Estimates for ideal, clean interfaces

ML-predicted r²SCAN+rVV10 run on Pm-3m HoTl(110) on P2/c YTaO4(001) (remark: this method failed a lab check: work of separation) finished: work of separation per unit area = 1.5 J m-2
ML-predicted r²SCAN+rVV10 run on Hf5Te4(110) on an OsAs2(010) substrate (remark: this method failed a lab check: work of separation) finished: work of separation per unit area = 1.24 J m-2
ML-predicted r²SCAN+rVV10 run on Pm-3n Nb3Au(110) on Pnma Ir2Si(100) finished: work of separation per unit area = 5.65 J m-2
ML-predicted r²SCAN+rVV10 run on TiAl(101)–Li3PO4(010) interface (remark: this method failed a lab check: a work of adhesion's change between two substrates) finished: interface separation energy = 0.87 J m-2